{"compound": "Mg3Ni2Rh", "space_group": "P4/mmm", "method": "ML-r²SCAN", "ε″ (interband, 1.5 eV)": 21.5}